Estimated by a model fitted to DFT

estimated r²SCAN+rVV10 predicts that RhTe(10-10) on a PdTe2(0001) substrate has a separation work of 0.48 J/m^2. estimated r²SCAN+rVV10 predicts that NiB(111) on a LaOF(100) substrate (remark: this method failed a lab check: work of separation) has a separation work of 1.21 J/m^2. estimated r²SCAN+rVV10 gives Hf2Ge(112) on a Rh(110) substrate a separation work of 5.34 J/m^2. estimated r²SCAN+rVV10 gives ZrNi3(10-10) on a MgGeN2(100) substrate (remark: this method failed a lab check: work of separation) a separation work of 2.98 J/m^2.